Q: What does ML-HSE give for a (101) slab of delta-CaO3Te (from the bulk band edges)?
A: The ionisation energy is 6.3 eV.

Task: estimate the ML-r²SCAN+U result for a (111) slab of GeNdO4Sc (space group Fd-3m) (from the bulk band edges) (remark: 4f levels left out).
Answer: ionisation energy 4.3 eV

Task: estimate the ML-HSE result for a (010) slab of Bi2O5S (space group Pc) (from the bulk band edges).
Answer: ionisation energy 6.7 eV

Q: What does ML-r²SCAN+rVV10 give for a (102) slab of AgGaMg2Se4 (space group I-42m) (from the bulk band edges)?
A: The ionisation energy is 6.1 eV.

Q: What does ML-HSE give for a (001) slab of O6TeZn3 (space group C2) (from the bulk band edges)?
A: The ionisation energy is 7.9 eV.

Q: What does ML-HSE give for the (211) surface of LaCu2O4 (space group I41/a) (from the bulk band edges)?
A: The ionisation energy is 5.8 eV.

Task: estimate the ML-r²SCAN result for a (20-1) slab of O13P4Sr3 (space group C2/c) (from the bulk band edges).
Answer: ionisation energy 7.6 eV

Q: What does ML-HSE give for the (010) surface of K4MgMo3O12 (space group P-1) (from the bulk band edges)?
A: The ionisation energy is 7.3 eV.

Task: estimate the ML-HSE result for a (100) slab of Li4MnO6Sb (space group C2) (from the bulk band edges).
Answer: ionisation energy 5.4 eV

Task: estimate the ML-r²SCAN+rVV10 result for a (001) slab of AgBaDyTe3 (space group Cmcm) (from the bulk band edges) (remark: 4f levels left out).
Answer: ionisation energy 4.6 eV

Q: What does ML-HSE give for a (100) slab of Br3CsZn (space group C2/m) (from the bulk band edges)?
A: The ionisation energy is 6.9 eV.

Q: What does ML-r²SCAN+U give for the (001) surface of CaSnO3 (space group Pnma) (from the bulk band edges)?
A: The ionisation energy is 6.7 eV.

Q: What does ML-r²SCAN give for a (100) slab of AgKS4Tb2 (space group Cmcm) (from the bulk band edges) (remark: 4f levels left out)?
A: The ionisation energy is 4.9 eV.

Q: What does ML-r²SCAN give for a (101) slab of MoO12Sc4W (space group I-4) (from the bulk band edges)?
A: The ionisation energy is 7.5 eV.

Task: estimate the ML-HSE result for a (100) slab of AgC4Mg3O12 (space group C2) (from the bulk band edges).
Answer: ionisation energy 8.1 eV

Q: What does ML-HSE give for a (201) slab of FLaO (space group Pnma) (from the bulk band edges)?
A: The ionisation energy is 6.6 eV.

Task: estimate the ML-r²SCAN+rVV10 result for a (100) slab of Ba2InO5Tm (space group Cmc2_1) (from the bulk band edges) (remark: 4f levels left out).
Answer: ionisation energy 4.5 eV

Q: What does ML-r²SCAN+rVV10 give for a (1-11) slab of F12Sb2Sr (space group P-1) (from the bulk band edges)?
A: The ionisation energy is 10.9 eV.

Task: estimate the ML-HSE result for a (10-1) slab of BaRb2Se6 (space group P2_1/m) (from the bulk band edges).
Answer: ionisation energy 4.7 eV

Task: estimate the ML-r²SCAN+rVV10 result for a (011) slab of P2S6U2 (space group P2_1/c) (from the bulk band edges).
Answer: ionisation energy 5.0 eV

Task: estimate the ML-HSE result for a (112) slab of C7H5ClN2O3 (space group P2_1/c) (from the bulk band edges).
Answer: ionisation energy 6.6 eV

Task: estimate the ML-r²SCAN result for a (100) slab of BCd2ClN2 (space group Pnma) (from the bulk band edges).
Answer: ionisation energy 6.3 eV

Q: What does ML-r²SCAN+rVV10 give for a (001) slab of Ba16Hf8S35 (space group P1) (from the bulk band edges)?
A: The ionisation energy is 3.8 eV.

Q: What does ML-r²SCAN give for a (001) slab of Ca2O8V3 (space group C2/m) (from the bulk band edges)?
A: The ionisation energy is 3.2 eV.

Task: estimate the ML-HSE result for a (001) slab of FeGeO3 (space group C2/c) (from the bulk band edges).
Answer: ionisation energy 5.5 eV

Task: estimate the ML-r²SCAN+rVV10 result for a (110) slab of Hg2S3Zn (space group Imm2) (from the bulk band edges).
Answer: ionisation energy 5.9 eV

Task: estimate the ML-HSE result for the (110) surface of SrBi2Nb2O9 (space group Cmc21) (from the bulk band edges).
Answer: ionisation energy 7.4 eV

Q: What does ML-r²SCAN+U give for a (100) slab of O6PV2 (space group P4_2/mnm) (from the bulk band edges)?
A: The ionisation energy is 6.9 eV.

Task: estimate the ML-r²SCAN+U result for a (10-12) slab of BaCaF6V (space group P-31c) (from the bulk band edges).
Answer: ionisation energy 3.7 eV

Q: What does ML-HSE give for the (11-1) surface of Ba3CuIrO6 (space group C2/c) (from the bulk band edges)?
A: The ionisation energy is 3.0 eV.

Task: estimate the ML-r²SCAN result for the (011) surface of CdTeO3 (space group Pbca) (from the bulk band edges).
Answer: ionisation energy 6.4 eV

Q: What does ML-r²SCAN+U give for a (0001) slab of AgCoF6Sc (space group P-31c) (from the bulk band edges)?
A: The ionisation energy is 6.1 eV.